At the ML-r2SCAN+rVV10 level, Co(0001) on BaO-ended BaSnO3(001) (cubic perovskite type) (remark: this method failed a lab check) shows a work of separation of 0.87 J/m².
At the ML-r2SCAN+rVV10 level, Cu(111) on Y-ended YB2(11−21) (aluminium diboride structure) (remark: this method failed a lab check) shows a work of separation of 2.49 J/m².
At the ML-r2SCAN+rVV10 level, Cu(001) on MoB2(10−14) (rhombohedral MoB2 structure) (remark: this method failed a lab check) shows a work of separation of 3.32 J/m².
According to ML-r2SCAN+rVV10, Tl(0001) on Mo2N(101) (anti-anatase structure) (remark: this method failed a lab check) has a work of separation of 1.58 J/m².
At the ML-r2SCAN+rVV10 level, Pb(001) on Pt-ended PtCoO2(0001) (delafossite type) (remark: this method failed a lab check) shows a work of separation of 3.51 J/m².
According to ML-r2SCAN+rVV10, In(101) on HfGeO4(001) (scheelite type) (remark: this method failed a lab check) has a work of separation of 0.46 J/m².
At the ML-r2SCAN+rVV10 level, Pb(001) on Ti-ended Ti2SC(0001) (211 MAX type) (remark: this method failed a lab check) shows a work of separation of 2.66 J/m².
At the ML-r2SCAN+rVV10 level, W(110) on SnO2(101) (rutile type) (remark: this method failed a lab check) shows a work of separation of 3.67 J/m².
According to ML-r2SCAN+rVV10, TiN(001) on BP(110) (zinc blende type) (remark: this method failed a lab check) has a work of separation of 1.29 J/m².
At the ML-r2SCAN+rVV10 level, CuAu(101) on Ru-ended RuSi(111) (caesium chloride type) (remark: this method failed a lab check) shows a work of separation of 2.72 J/m².
At the ML-r2SCAN+rVV10 level, Ni(111) on TiC(110) (rock salt structure) (remark: this method failed a lab check) shows a work of separation of 4.81 J/m².
According to ML-r2SCAN+rVV10, Pd(111) on B-ended MoB2(0001) (rhombohedral MoB2 type) (remark: this method failed a lab check) has a work of separation of 3.86 J/m².